Approximate values from a learned model for possibly hypothetical materials:

[ML-r2SCAN+rVV10] Ag2 O3 Zr1 (space group P2_12_12_1, No. 19): bulk modulus = 112 GPa
[ML-r²SCAN] Hf1 O4 Tm2 (space group Cmmm, No. 65): bulk modulus = 154 GPa
[ML-r²SCAN] Ge7 Mo1 O32 Zr8 (space group I-4, No. 82): bulk modulus = 223 GPa
[ML-r2SCAN+rVV10] Bi3SbTe3Se9 (space group Cmcm): bulk modulus = 31 GPa